Learned estimates of DFT results for known or invented materials (not first-principles results).

Calculations on monoclinic Be5Si2N6 [No. 15] with ML-r²SCAN yield a compression modulus of 227 GPa.

Calculations on an Y2In/Cd2SeTe(001) Schottky junction with ML-r²SCAN yield an interfacial energy σ of -1.8 J m⁻².

Calculations on a Cu antisite on the Zr site (CuZr) in orthorhombic ZrTlCuSe3 [No. 63] with ML-DD-RSH-CAM (remark: further charges may be stable) yield a transition level ε(−/0) measured from the VBM of 0.0 eV.

With ML-HSE, we obtain for orthorhombic InLaSe3(101) surface [No. 62] (from the bulk band edges) a valence band maximum below the vacuum level of 5.8 eV.

Calculations on a NaErS2(10-14) [R-3m]/BAs(110) [F-43m] junction with ML-r2SCAN+rVV10 with HSE06 band edges (remark: 4f levels left out) yield a VBO (NaErS2 − BAs) of -1.4 eV.

With ML-r2SCAN with HSE06's shift, we obtain for amorphous Ga25Ge7Te68 (remark: a learned potential made the glass; this method failed a lab check) a predicted band gap energy by the Tauc method of 0.7 eV.

With ML-r²SCAN, we obtain for monoclinic Dy4Mg6As6Te3 [No. 12] a high-frequency dielectric constant ε∞ (r2SCAN) of 9.

With ML-HSE, we obtain for TiNb2S4 [P3m1] a predicted band gap of 0.0 eV.